Q: What does ML-r²SCAN give for Mg31SrO32 (Pm-3m)?
A: The electron effective mass is 0.38 m_0.

Q: What does ML-r²SCAN give for CsMg₂Tl₂AgSn₂O₈ (P1̄)?
A: The electron effective mass is 0.71 m_0.

Q: What does ML-r²SCAN give for LiBeF₃ (lithium trifluoroberyllate) (C2/c)?
A: The electron effective mass is 0.70 m_0.

Task: estimate the ML-r²SCAN result for Ca3CuIrO6 (C2/c).
Answer: electron effective mass 8.7 m_0

Task: estimate the ML-r²SCAN+U result for Tl₃CrF₆ (P2₁/c).
Answer: electron effective mass 0.79 m_0

Task: estimate the ML-r²SCAN result for Li₂SnH₆ (P4₂/mnm).
Answer: electron effective mass 0.40 m_0

Q: What does ML-r²SCAN give for Sm(HPbO2)3 (R3m)?
A: The electron effective mass is 0.58 m_0.

Task: estimate the ML-r²SCAN result for BiFe2O4I (I4/mcm).
Answer: electron effective mass 6.3 m_0